Output of a DFT surrogate (not first-principles results)

Calculations on Ag(001) on NaTaO3(001) (orthorhombic perovskite structure) with ML-r2SCAN+rVV10 with HSE06 band edges yield an electron barrier of 0.21 eV.

With ML-r2SCAN+rVV10 with HSE06 band edges, we obtain for K(110) on ZnF2(110) (rutile structure) an electron barrier of 0.22 eV.